These calculated values have been blurred a little, so none is exact.

Entry for migration of the B interstitial in zircon-type hafnium orthosilicate (q=+3): approximate r2SCAN meta-GGA upper bound for the barrier height of long-range 3-D migration = about 2.0 eV.
The segregation free energy at grain boundaries (ΔF_seg) for cadmium in iridium at 550 K, according to approximate r2SCAN meta-GGA, is about -0.76 eV.
Approximate r2SCAN meta-GGA predicts the metastable (3−/4−) transition level above the valence band for a Sr atom occupying a Hf lattice site next to a W atom occupying a Hf lattice site in ordered Hf0.5Zr0.5O2 (Pc, an ordered alloy) to be 4.25 eV.
With exchange and correlation described by approximate HSE06 hybrid DFT, the complex binding energy for neutral pair from neutral constituents (positive means attraction) for H at an interstitial site next to H at an interstitial site in cubic cadmium(II) telluride is about 3.1 eV.
For a Cl atom occupying an O lattice site next to a Li atom occupying a Ga lattice site in β-gallia (C2/m) (remark: the host may rearrange around Cl_O–Li_Ga(+2)), the approximate r2SCAN meta-GGA complex binding energy for (Cl_O–Li_Ga)[2+] from Cl_O[+] + Li_Ga[+] (positive means attraction) is 0.3 eV.
Property: CBO (top layer relative to the bottom layer); system: the BiTeBr/Sb2Te3 vdW heterojunction (remark: unreliable, as it has next to no gap); approximate r2SCAN+rVV10 with HSE06 band edges value: -0.9 eV.
At the approximate HSE06 + SOC level, the CBO (second layer relative to the first layer) for the AlAsP (12.5% P)/GaAsP (25% P) heterojunction on a (001) AlAs substrate is 0.0 eV.
In approximate HSE06 hybrid DFT, the (3−/4−) transition level above the valence band associated with a Si atom occupying a Hf lattice site next to a missing Hf atom in monoclinic hafnium dioxide (P21/c) (remark: Si_Hf–v_Hf(-4) may not be converged; Si_Hf–v_Hf can rearrange into a lower defect) is about 2.1 eV.
Density functional theory with approximate r2SCAN (Ansatz, on VASP's structure) puts the electron Schottky barrier shift ΔφBn for substitutional P on Si site 13 (6 Ti and 1 Si neighbors) in the film of the amorphous Ti0.50Si0.50/Si contact (sample 8) at about -0.04 eV.
Next is F as an interstitial at the interface of In0.5Al0.5As on InP(001) (1.43×10¹⁴ per cm²), where approximate HSE06 hybrid DFT puts the energy change on moving from the main interface site to an interstitial site in the interior of InP at about 0.70 eV.
